Learned estimates of DFT results for known or invented materials (not first-principles results).

At the ML-DFT-r2SCAN level, Fe1 Li16 Nb1 O41 Sc6 Si8 [Pm] shows a shear elastic modulus of 59 GPa.
At the ML-DFT-r2SCAN level, Ge2 O6 Pt1 [P21/c] shows a shear elastic modulus of 128 GPa.
According to ML-r2SCAN+U, Al1 Cr3 Li1 O8 V1 [R3m] has a shear elastic modulus of 86 GPa.
According to ML-DFT-r2SCAN, Cu1 Si1 Ta2 [Amm2] has a shear elastic modulus of 114 GPa.
According to ML-DFT-r2SCAN, Sc2 Zn1 Zr1 [P4/mmm] has a shear elastic modulus of 42.4 GPa.
According to ML-r2SCAN+rVV10, Ac3 Ba1 Ce6 Rb9 S19 [R-3] has a shear elastic modulus of 21.2 GPa.
At the ML-r2SCAN+D4 level, GaPt2Te3 [C2/m] shows a shear elastic modulus of 19.9 GPa.
According to ML-DFT-r2SCAN, Ba1 Ce2 Mn1 S5 [I4/mcm] has a shear elastic modulus of 32.1 GPa.
At the ML-DFT-r2SCAN level, Cu2 Ru2 Th1 [I4/mmm] shows a shear elastic modulus of 39.8 GPa.
At the ML-DFT-r2SCAN level, Al4 Ir1 Ti1 [Pm] shows a shear elastic modulus of 76 GPa.
At the ML-DFT-r2SCAN level, β-ZrI2 shows a shear elastic modulus of 12.4 GPa.
According to ML-r2SCAN+rVV10, C8H5Cl2NO [C2/m] has a shear elastic modulus of 5.9 GPa.
According to ML-DFT-r2SCAN, In1 Nb2 Pt2 [C2/c] has a shear elastic modulus of 65 GPa.
At the ML-r2SCAN+rVV10 level, F3 K1 Mo1 O2 [P63/mmc] shows a shear elastic modulus of 14.6 GPa.
At the ML-DFT-r2SCAN level, Co5 Ni3 Pt7 [Pmm2] shows a shear elastic modulus of 91 GPa.
At the ML-r2SCAN+U level, O9 Sr3 V1 Zr2 [C2/m] shows a shear elastic modulus of 98 GPa.
At the ML-DFT-r2SCAN level, Ge14 La6 Sr1 [P-1] shows a shear elastic modulus of 34.7 GPa.
At the ML-DFT-r2SCAN level, Li3AlSe3 [Pnma] shows a shear elastic modulus of 15.1 GPa.
At the ML-r2SCAN+rVV10 level, In1 Mo1 Zr6 [R-3] shows a shear elastic modulus of 40.4 GPa.
At the ML-DFT-r2SCAN level, Hf3Rh2Sn2 [I4/mmm] shows a shear elastic modulus of 39.8 GPa.
At the ML-r2SCAN+rVV10 level, Sr3Cd2Ga3 [Cmcm] shows a shear elastic modulus of 23.9 GPa.
At the ML-DFT-r2SCAN level, Ga6 La1 Zn1 [P4/mmm] shows a shear elastic modulus of 27.8 GPa.
At the ML-r2SCAN+U level, Ag1 Cr1 Gd1 O9 Se1 V1 [P-1] shows a shear elastic modulus of 41.5 GPa.
At the ML-DFT-r2SCAN level, Ge1 O6 Sn1 Sr2 [P21/c] shows a shear elastic modulus of 95 GPa.